Estimates for ideal, clean interfaces

Formula & Theory & Remark & Result \\
\hline
Fm-3m Th(100) on R-3m BaTiF6(10-10) & ML-estimated r²SCAN+rVV10 & this method failed a lab check: work of separation & work of separation (WoS) 0.93 J/m^2 \\
hexagonal hafnium(0001) on top of monoclinic CuAl(11-2) & ML-estimated r²SCAN+rVV10 & - & work of separation (WoS) 3.56 J/m^2 \\
cubic tantalum nitride (100) on top of hexagonal Ba4Ta2O9(10-12) & ML-estimated r²SCAN+rVV10 & this method failed a lab check: work of separation & work of separation (WoS) 1.06 J/m^2 \\
C15 YNi2(111) on top of cubic SrTl(111) & ML-estimated r²SCAN+rVV10 & - & work of separation (WoS) 1.92 J/m^2 \\
Al3Sc(111) on Ti2N(110) (anti-rutile structure) & ML-estimated r²SCAN+rVV10 & this method has passed no lab check, and failed one on pairs that react & interfacial cleavage energy 2.96 J/m^2 \\
trigonal zirconium diselenide (0001) on top of cubic rubidium telluride (111) & ML-estimated r²SCAN+rVV10 & - & work of separation (WoS) 0.26 J/m^2 \\
hexagonal Pt2Ge(11-21) on top of tetragonal tribarium silicate (110) & ML-estimated r²SCAN+rVV10 & this method failed a lab check: work of separation & work of separation (WoS) 1.6 J/m^2 \\
Pnma NiGe(001) on P63/mcm Nb5N6(10-12) & ML-estimated r²SCAN+rVV10 & - & work of separation (WoS) 2.11 J/m^2 \\
fcc copper(100) on top of spinel zinc thioaluminate (100) & ML-estimated r²SCAN+rVV10 & this method failed a lab check: work of separation & work of separation (WoS) 1.39 J/m^2 \\
hexagonal zinc oxide (11-20) on top of rhombohedral ferric oxide (01-12) & ML-estimated r²SCAN+rVV10 & - & work of separation (WoS) 2.46 J/m^2 \\
hexagonal zirconium diboride (10-11) on top of orthorhombic BaPd(010) & ML-estimated r²SCAN+rVV10 & - & work of separation (WoS) 1.61 J/m^2 \\
tetragonal molybdenum dioxide (100) on top of orthorhombic dinickel germanide (100) & ML-estimated r²SCAN+rVV10 & - & work of separation (WoS) 1.05 J/m^2 \\
P-421m AgYTe2(001) on Fd-3m Ca2Ta2O7(110) & ML-estimated r²SCAN+rVV10 & - & work of separation (WoS) 0.58 J/m^2 \\
B2 YAg(111) on top of orthorhombic strontium carbonate (100) & ML-estimated r²SCAN+rVV10 & this method failed a lab check: work of separation & work of separation (WoS) 1.45 J/m^2 \\
β′-TaRu(111) on top of hexagonal niobium nitride (10-10) & ML-estimated r²SCAN+rVV10 & - & work of separation (WoS) 3.85 J/m^2 \\
Pm-3m LuPd(110) on Pm-3m SmRh(100) & ML-estimated r²SCAN+rVV10 & - & work of separation (WoS) 3.43 J/m^2 \\
zinc-blende zinc telluride (110) on top of cubic cesium lead bromide (110) & ML-estimated r²SCAN+rVV10 & - & work of separation (WoS) 0.31 J/m^2 \\
P63/mmc Mo2GaC(0001) on Cmcm Ta3N5(001) & ML-estimated r²SCAN+rVV10 & this method failed a lab check: work of separation & work of separation (WoS) 3.72 J/m^2 \\
P4/mmm MnPt(110) on R-3m CsICl2(01-12) & ML-estimated r²SCAN+rVV10 & this method failed a lab check: work of separation & work of separation (WoS) 1.36 J/m^2 \\
rhombohedral PdCoO2(01-12) on top of trigonal tantalum hemicarbide (0001) & ML-estimated r²SCAN+rVV10 & - & work of separation (WoS) 4.16 J/m^2 \\
C15 NdMg2(111) on top of tetragonal TiAlN2(001) [rock salt (100)] & ML-estimated r²SCAN+rVV10 & - & work of separation (WoS) 1.66 J/m^2 \\
rock salt-type hafnium nitride (001)/Pt3Sn(111) interface & ML-estimated r²SCAN+rVV10 & this method has passed no lab check, and failed one on pairs that react & interfacial cleavage energy 3.41 J/m^2 \\
tetragonal chromium dioxide (100) on top of tetragonal dizirconium silicide (101) & ML-estimated r²SCAN+rVV10 & - & work of separation (WoS) 3.47 J/m^2 \\
trigonal Ti6O(10-10) on top of orthorhombic disilicon dinitride oxide (110) & ML-estimated r²SCAN+rVV10 & this method failed a lab check: work of separation & work of separation (WoS) 3.69 J/m^2 \\